These calculated values have been blurred a little, so none is exact

HfZrO4 (Pc, No. 7), Ta–Y complex (TaHf–YZr), long-range-ordered alloy
functional: approximate HSE06
(0/+1) CTL below the CBM: 4.84 eV

corundum (Al2O3), Si–Ti complex (SiAl–TiAl)
functional: approximate HSE06
(−4/−3) CTL below the CBM: -0.22 eV

β-Si3N4, C–P complex (CN–PSi)
functional: approximate HSE06
remark: some electrons of C_N–P_Si(-4) may be the host's own; C_N–P_Si(-4) may not be converged
(−4/−2) CTL below the CBM: 0 eV

monoclinic HfO2, Mg–N complex (MgHf–NO)
functional: approximate HSE06
(−3/0) CTL below the CBM: 3.83 eV

hexagonal GaN, As–Ca complex (AsN–CaGa)
functional: approximate HSE06
remark: As_N–Ca_Ga can rearrange into a lower defect
(0/+1) CTL below the CBM: 2.98 eV